Estimates, from a fitted model

ML-estimated heat conductivity [W/mK]:
HfMoC2: 24.8
V4Ag3S8 (vanadium silver sulfide): 1.07
Nd3Al5O12: 8.3
AgGaSeS: 0.81
Hf2GeSi (space group P21/m): 17.3
ordered K0.5Li1.5Se: 3.33
BaAlH5 (barium aluminum hydride): 3.07
Cu3NbO3.91Se0.09: 1.49
Eu3CdAs: 1.02
Cs5Tb3Pt3S10 (cesium terbium platinum sulfide): 1.01
AgO2 (silver oxide): 13.6
Co2Ru (space group Fddd): 49.8
MgCd2Sb2: 1.27
RbLi2As (rubidium lithium arsenide): 2.43
CaSbF5: 1.07
Ca4SiNiP2O12: 2.36